ML-RPBE gives hexagonal Ga2CoHf6 (11-20) (#189) a RPBE adsorption energy of H of -1.08 eV.

an ML model of the study of adsorption in HSE06 (starting from r2SCAN's structures) predicts that the (10-10) surface of VGa2Al6 (P-62m) has a HSE06-calculated hydrogen adsorption energy ΔE_H of -0.25 eV.

an ML model of the study of adsorption in HSE06+D4 (starting from r2SCAN+rVV10's structures) predicts that tetragonal CdAg2SiS4 (110) (#82) has a ΔE_ads of O (HSE06-D4) of 1.36 eV.

an ML model of the study of adsorption in HSE06+D4 (starting from r2SCAN's structures) gives the (111) surface of Y2AgHg (Fm-3m) a ΔE_ads of S (HSE06-D4) of -3.54 eV.

an ML model of the study of adsorption in HSE06+D4 (starting from r2SCAN's structures) gives orthorhombic Sc2O3 (131) (#70) a ΔE_ads of O (HSE06-D4) of 2.46 eV.

an ML model of the study of adsorption in HSE06 (starting from r2SCAN's structures) gives tetragonal Pd5Zn4ScLa2 (301) (#139) a HSE06-calculated sulfur adsorption energy ΔE_S of -2.51 eV.

ML-RPBE gives the (001) surface of SrTi2La2O (P4/mmm) a RPBE adsorption energy of H of -0.58 eV.

an ML model of the study of adsorption in HSE06 (starting from r2SCAN's structures) predicts that the (112) surface of Mg4Zn2TeS2O3 (P-42c) has a HSE06 adsorption energy of CO of -0.58 eV.

ML-RPBE gives the (010) surface of NbMnB3 (Cmcm) a ΔE_ads(OH) at the RPBE level of -0.16 eV.

ML-r2SCAN meta-GGA predicts that tetragonal Ir2MgSc (111) (#123) has a r²SCAN ΔE_ads(H) of -1.15 eV.

an ML model of the study of adsorption in HSE06 (starting from r2SCAN's structures) gives tetragonal Al2Au3Cu6F4 (001) (#139) a HSE06-calculated sulfur adsorption energy ΔE_S of 0.36 eV.

an ML model of the study of adsorption in HSE06 (starting from r2SCAN's structures) gives the (0001) surface of Li3NdAs2 (P-3m1) a HSE06 adsorption energy of CO of -0.30 eV.

an ML model of the study of adsorption in HSE06 (starting from r2SCAN's structures) gives the (001) surface of V3Pd4As4 (Pm) a HSE06-calculated sulfur adsorption energy ΔE_S of -0.65 eV.

ML-RPBE gives orthorhombic SnCo2Dy2 (011) (#71) a RPBE adsorption energy of N of -1.18 eV.

ML-RPBE gives the (10-11) surface of Nb2Si (P-62m) a RPBE adsorption energy of N of -2.09 eV.

ML-r2SCAN meta-GGA predicts that the (010) surface of Zn6PtAg5 (Cmmm) has a r²SCAN ΔE_ads(N) of 1.36 eV.

an ML model of the study of adsorption in HSE06 (starting from r2SCAN's structures) predicts that tetragonal Co23Ti3Y2 (117) (#99) has a HSE06 adsorption energy of H2O of -0.88 eV.

ML-RPBE predicts that tetragonal Zn2Cr4N (001) (#141) has a RPBE adsorption energy of H of -0.19 eV.

ML-RPBE predicts that the (001) surface of Fe8Rh (I4/mmm) has a RPBE adsorption energy of H of -0.37 eV.

an ML model of the study of adsorption in HSE06+D4 (starting from r2SCAN's structures) predicts that the (211) surface of MgTa2AlGa3N8 (Pmn21) has a ΔE_ads of O (HSE06-D4) of 0.81 eV.

ML-r2SCAN meta-GGA gives orthorhombic YLaSiMg (101) (#62) a r²SCAN ΔE_ads(H) of -1.09 eV.

ML-r2SCAN meta-GGA gives orthorhombic Au3Zr4Ge (001) (#25) a r²SCAN ΔE_ads(H) of -0.52 eV.

an ML model of the study of adsorption in HSE06+D4 (starting from r2SCAN's structures) predicts that tetragonal TiCeGe (103) (#129) has a ΔE_ads of N (HSE06-D4) of -2.90 eV.

an ML model of the study of adsorption in HSE06+D4 (starting from r2SCAN's structures) predicts that the (001) surface of CaPd3Sb2 (C2/m) has a ΔE_ads of S (HSE06-D4) of -1.49 eV.

ML-r2SCAN meta-GGA gives monoclinic Au2Co3La8 (31-2) (#12) a r²SCAN ΔE_ads(O) of -3.10 eV.

ML-RPBE predicts that monoclinic AuBaO2 (110) (#12) has a ΔE_ads(COOH) at the RPBE level of -0.52 eV.

an ML model of the study of adsorption in HSE06+D4 (starting from r2SCAN's structures) gives orthorhombic Sc2Ca5N4 (100) (#64) a ΔE_ads of N (HSE06-D4) of -1.31 eV.

ML-RPBE gives monoclinic Mo15N16 (24-1) (#8) a RPBE adsorption energy of N of -0.48 eV.

ML-RPBE gives monoclinic PtLa2SrO6 (10-2) (#14) a RPBE adsorption energy of O of 1.57 eV.

ML-BEEF-vdW, on RPBE's structures gives cubic SnPdTi (110) (#216) an adsorption energy ΔE_H calculated with the BEEF-vdW functional of -0.57 eV.

an ML model of the study of adsorption in HSE06 (starting from r2SCAN's structures) predicts that the (11-20) surface of Ba2WZn (R3m) has a HSE06-calculated hydrogen adsorption energy ΔE_H of -0.66 eV.

ML-RPBE gives trigonal SrGe (0001) (#164) a ΔE_ads(CO) at the RPBE level of -0.59 eV.